Please note that all values here are machine-learned estimates of the indicated method's results, not actual calculations or measurements. Some random noise has been added.

For a system consisting of the Ni2Ge/Ge(110) interface with an interstitial Zr atom (remark: an idealized interface), the surrogate r2SCAN interface segregation energy (referenced to the dopant inside the semiconductor, negative if the best interface site attracts it) is -2.7 eV.
Our surrogate HSE06 estimate of the binding energy (neutral pair relative to its separate neutral parts, positive if bound) for the nearest-neighbour configuration of substitutional P on the O site and one Pd atom in an interstitial position in SiO2 is about 5.09 eV.
Q: What is the surrogate r2SCAN+rVV10 work of separation (relaxed separated slabs minus the joined interface, per unit area, with the impurity on its preferred side) for Ru(0001) on rock salt-type MgO(110) with N at 5.6 atoms per nm² between them (remark: this method failed a lab check: a work of adhesion's change between two substrates)? A: about 2.0 J/m².
Modelling a single BeZnV defect in Ge (remark: all defects neutral) with surrogate HSE06, one finds that the total cluster binding energy is 1.60 eV.
Turning to an interstitial Cl atom immediately neighbouring the Co_Ti substitutional defect in SrTiO3, the surrogate HSE06 neutral complex binding energy amounts to about 1.2 eV.
In this work, the segregation energy (energy change on moving the dopant from inside the semiconductor to its most stable interface site) for the Ag interstitial located at the Si(001)/amorphous Tb2O3 boundary (remark: an idealized interface; a learned potential made the glass) at the surrogate r2SCAN level is -1.2 eV.
Density functional theory with surrogate HSE06 puts the stepwise interstitial binding energy for an interstitial Mn atom trapped by the Mg3V complex in Ge (remark: all defects neutral) at 2.5 eV.
The surrogate HSE06 value of the pair binding energy (energy of the isolated neutral defects minus that of the neutral pair) for the Al vacancy in the first coordination shell of a single Ga atom replacing Al in AlAs is about 0.2 eV.
